According to ML-r2SCAN+rVV10, melt-quenched amorphous zirconium boron tin aluminum oxide (Zr0.52B0.18Sn0.17Al0.13O1.845) (remark: a learned potential made the glass) has a density of 4.98 g/cc.